Surrogate-model predictions

| formula | space group | system | theory | result |
|---|---|---|---|---|
| low quartz (silica) | - | gallium on the silicon site complexed with iodine on the oxygen site | ML-estimated HSE06 | binding energy (Ga_Si (q = +1) + I_O (q = +2) → (Ga_Si-I_O) (q = +3), energy released on pairing) 3.4 eV |
| 3C-silicon carbide | F-43m | arsenic on the carbon site complexed with the hydrogen interstitial | ML-estimated HSE06 | binding energy (p-type limit, EF = Ev, energy released on pairing) -0.39 eV |
| wurtzite gallium nitride | - | fluorine interstitial complexed with a nitrogen interstitial | ML-HSE06 | binding energy (Fᵢ (q = +1) + Nᵢ (q = +1) → (Fᵢ-Nᵢ) (q = +2), energy released on pairing) 1.69 eV |
| α-aluminum oxide | - | manganese on the aluminum site complexed with the hydrogen interstitial | ML-predicted HSE06 | binding energy (Mn_Al (q = -1) + Hᵢ (q = +1) → (Mn_Al-Hᵢ) (q = 0), energy released on pairing) 0.99 eV |